* GaMoPSO (space group P3m1): ML-HSE06+D3 estimated band gap 1.13 eV
* tetragonal ZrO2 (100) deposited on GaSe (0001) [P-6m2]: ML-r2SCAN+rVV10 (remark: this method failed a lab check) work of separation 0.41 J/m²
* GdWN3 (space group Pna2_1): ML-r2SCANh static dielectric constant 59.9
* Ta2AgF12 homobilayer: ML-r2SCAN+rVV10 (remark: this method failed a lab check) work of separation 0.259 J/m²
* amorphous Ge24As20Te44Se12: an ML model of a learned potential density 5.00 g/cm³
* rhombohedral PrAlO3 (01-12) deposited on trigonal SrSb2O6 (11-20): ML-r2SCAN+rVV10 with HSE06 band edges (remark: 4f levels left out) valence offset (film less substrate) 1.60 eV
* Ca2Al3Fe3Cu2Ni4 (space group Pmma): ML-r2SCAN resistivity at 300 K 28.4 μΩ cm
* SiAsTe3(0001) surface (space group R-3): ML-RPBE adsorption energy of N by RPBE 1.99 eV